Properties predicted by machine learning for known or invented materials (not simulated directly):

ML-DFT-HSE06 gives a (1 1 0)-oriented surface of zirconium germanate in I4_1/amd (from the bulk band edges) a CBM depth below vacuum of 3.01 eV.

ML-r2SCAN+rVV10 gives a (11-20)-oriented surface of ordered Mg0.8Zn0.2S in R3m (from the bulk band edges) a CBM depth below vacuum of 3.17 eV.

ML-r2SCAN+rVV10 gives the (0001) surface of RbGaPSe4 in P-3m1 (from the bulk band edges) a CBM depth below vacuum of 2.90 eV.

ML-DFT-r2SCAN predicts that a (0 0 1)-oriented surface of neodymium(III) selenide in Pnma (from the bulk band edges) (remark: 4f levels left out) has a CBM depth below vacuum of 4.13 eV.

ML-DFT-HSE06 gives a (0 1 3)-oriented surface of selenium disulfide in P2/c (from the bulk band edges) a CBM depth below vacuum of 3.88 eV.

ML-DFT-HSE06 gives the (201) surface of RbK2PdF5 in P4/mbm (from the bulk band edges) a CBM depth below vacuum of 2.67 eV.

ML-DFT-r2SCAN predicts that the (100) surface of Sr3P14 in P21/c (from the bulk band edges) has a CBM depth below vacuum of 2.64 eV.

ML-r2SCAN+rVV10 gives the (101) surface of HgCd2O2(OH)Cl in C2/m (from the bulk band edges) a CBM depth below vacuum of 4.99 eV.

ML-DFT-HSE06 gives a (2 -1 0)-oriented surface of Cs4B9S9 in P-1 (from the bulk band edges) a CBM depth below vacuum of 1.21 eV.

ML-DFT-HSE06 gives a (1 0 0)-oriented surface of Sn2TmInSe5 in Cmc2_1 (from the bulk band edges) (remark: 4f levels left out) a CBM depth below vacuum of 3.89 eV.

ML-DFT-r2SCAN gives a (1 0 0)-oriented surface of Zn2HfO4 in Imma (from the bulk band edges) a CBM depth below vacuum of 3.06 eV.

ML-DFT-HSE06 gives the (150) surface of BeZn7P4N12 in Cmc21 (from the bulk band edges) a CBM depth below vacuum of 2.01 eV.